Predictions of a model fitted to DFT (not simulated directly)

We ran ML-r2SCAN and r2SCAN+rVV10 on monoclinic Ba1 Ca1 S4 Sr2 (space group P2/m) and found that its static k value is 11.7.
We ran ML-r2SCAN with HSE06 band edges on a substitutional niobium impurity at the silicon site (Nb(Si)) in monoclinic As1 Cd2 P3 Si2 (space group C2) (remark: further charges may be stable) and found that its transition level ε(0/-1) measured from the VBM is 1.55 eV.
When a neutral vacancy on the oxygen sublattice (V(O)) in monoclinic As3 Hf3 Nb1 O18 Ti1 (space group Cm) (O-rich conditions) is calculated with ML-r2SCAN, the formation enthalpy is 2.08 eV.
We ran ML-HSE06 on AgCd2GaTe4 (space group I-42m) and found that its ΔHf is -0.48 eV/atom.
We ran ML-r2SCAN on cubic Ba1 Nb2 O6 (space group Pa3̄) (remark: without LO-TO splitting) and found that its highest phonon wavenumber at q = 0 (without LO–TO splitting) is 882 cm⁻¹.
When monolayer PtS2 on ZrSiTe is calculated with ML-r2SCAN+rVV10, the ideal work of separation (unrelaxed) is 0.27 J m⁻².
We ran ML-r2SCAN+U on Y11GaW12O48 (space group Cm) and found that its shear modulus μ is 71 GPa.
When orthorhombic Rh1 Sr2 (space group Pnma) is calculated with ML-r2SCAN, the free-carrier plasma frequency is 2.38 eV.